ML estimates (not first-principles results)

ML-HSE06 with spin–orbit coupling gives Hg0.5Zn0.375Mg0.125S/Al0.5Ga0.5As0.375Sb0.625, (001) orientation, at the in-plane lattice constant of InP (remark: this method failed a lab check) a conduction band lineup (Al0.5Ga0.5As0.375Sb0.625 measured from Hg0.5Zn0.375Mg0.125S) of 1.15 eV.
ML-DFT (r2SCAN) gives AlCr4S8 (F-43m, No. 216) a shear modulus G of 33.8 GPa.
ML-BEEF-vdW, on RPBE's structures gives the (001) surface of FeGe (Pnma) a BEEF-vdW hydrogen adsorption energy E_ads of -0.19 eV.
ML-r²SCAN+U gives Ca3Mo2O9 (P63/mmc) (remark: without LO-TO splitting) a highest Γ-point phonon frequency of 941 cm-1.